Machine-learning estimates for known or invented materials:

ML-r2SCAN with HSE06 band edges gives the hydrogen interstitial (H_i) in orthorhombic CdSbS2Cl (Pnma) (Δμ at the growth limit of lowest defect ΔH_f) (remark: further charges may be stable) an E_form (E_F at midgap) of 1.01 eV.
ML-DFT-r2SCAN gives the (100) surface plane of monoclinic TlS2 (P2_1/c) an ionization potential of 4.71 eV.
ML-DFT-r2SCAN gives Zn on an InGaP2(001) substrate an interfacial energy per unit area (γ_int) of 0.42 J/m2.
ML-DFT-r2SCAN predicts that rhombohedral MgSr2B6O12 (R-3) has an ε_inf of 2.70.
ML-DFT-r2SCAN predicts that the (001) surface plane of tetragonal SbCo6Sn (P4/mmm) has a surface formation energy of 1.15 J/m2.
ML-DFT-r2SCAN gives tetragonal AuTa4 (P-4m2) a predicted band gap of 0.00 eV.
ML-DFT-r2SCAN gives amorphous SiO2/HfO2 with a mixed-oxide dipole layer (50% Al, 50% Ta) (remark: a learned potential made the glass; this method failed a lab check; the HfO2 is largely crystalline) a V_t shift of 0.065 V.
ML-r2SCAN+rVV10 with HSE06 band edges gives Fd-3m LuRh2(110) on Fddd RuGa2(001) (remark: this method failed a lab check) an electron Schottky barrier of 0.86 eV.
ML-HSE06 + spin-orbit coupling predicts that Al0.75Ga0.25Sb/AlAs0.5625Sb0.4375 on GaAs(001) (remark: this method failed a lab check) has a conduction band offset E_c(AlAs0.5625Sb0.4375) − E_c(Al0.75Ga0.25Sb) of 0.04 eV.
ML-r2SCAN with HSE06 band edges predicts that HfRh on diamond(001) (remark: this method failed a lab check) has an electron Schottky barrier of 4.21 eV.
ML-DFT-r2SCAN gives AlSi on amorphous Al2O3 (remark: a learned potential made the glass) a rigid work of separation of 2.01 J/m2.
ML-DFT-r2SCAN predicts that amorphous SiO2/HfO2 with an oxide layer of 75% La and 25% Pb (remark: a learned potential made the glass; this method failed a lab check; the HfO2 is largely crystalline) has a V_t shift of -0.739 V.